Estimated by a model fitted to DFT

Calculations on In(101) [I4/mmm] covered by Ta5N6(0001) [P6_3/mcm] with ML-r2SCAN+rVV10 yield a work of separation of 2.1 J/m2.

Calculations on MnIr(112) [P4/mmm] covered by NbN(10-11) [P-6m2] with ML-r2SCAN+rVV10 yield a work of separation of 4.19 J/m2.

With ML-r2SCAN+rVV10, we obtain for TiO2(110) [P4_2/mnm] covered by MnTe(10-10) [P6_3/mmc] a work of separation of 0.75 J/m2.

With ML-r2SCAN+rVV10, we obtain for Pm-3m MgAu(100) on Fm-3m Ir2P(110) a work of separation of 3.05 J/m2.

With ML-r2SCAN+rVV10, we obtain for Sr3GeO(100) [Pnma] covered by Cu3Au(110) [Pm-3m] (remark: this method failed a lab check: work of separation) a work of separation of 1.73 J/m2.

With ML-r2SCAN+rVV10, we obtain for Pt2B(0001) [P6_3/mmc] covered by Pd7Se2(10-1) [P2_1/c] a work of separation of 2.99 J/m2.

Calculations on SrO(110) (rock salt type) covered by Nb(110) with ML-r2SCAN+rVV10 (remark: this method failed a lab check: a work of adhesion's change between two substrates) yield a work of separation of 2.03 J/m2.

Calculations on Pbcn V2C(010) on F-43m BN(111)B with ML-r2SCAN+rVV10 (remark: this method failed a lab check: work of separation) yield a work of separation of 4.48 J/m2.

With ML-r2SCAN+rVV10, we obtain for HfO2(111) [Fm-3m] covered by CaSO4(100) [Cmcm] a work of separation of 0.89 J/m2.

With ML-r2SCAN+rVV10, we obtain for Fd-3m SrPd2(100) on Cmcm AgCuS(110) (remark: this method failed a lab check: work of separation) a work of separation of 2.35 J/m2.

Calculations on Pb(111) [Fm-3m] covered by Ir4Si5(001) [P2_1/m] with ML-r2SCAN+rVV10 yield a work of separation of 2.03 J/m2.

With ML-r2SCAN+rVV10, we obtain for P4/mbm YB4(100) on Im-3m Fe(110) a work of separation of 2.64 J/m2.